Machine-learning estimates, not calculations

At the ML-estimated r²SCAN level, Au<sub>i</sub> migration in zincblende BN (charge state +1) shows a migration barrier of 1.67 eV. According to ML-HSE06, the Sn–vacancy pair moving on the Cd sublattice in zincblende CdTe (charge state 0) has a migration barrier of 1.5 eV.